# Output of a DFT surrogate for known or invented materials

| Crystal | Symmetry | Functional | Refractive index at 589 nm |
|---|---|---|---|
| TaCr2SbO8 | P1 | ML-r2SCAN+U shifted to the HSE06 gap | 2.18 |
| Sb2SiSe7 | P-1 | ML-r2SCAN+rVV10 shifted to the HSE06 gap | 3.47 |
| BiBr2 | Pbca | ML-r2SCAN shifted to the HSE06 gap + SOC | 2.92 |
| CsRbLi4H6S6 | P21/m | ML-r2SCAN shifted to the HSE06 gap | 1.85 |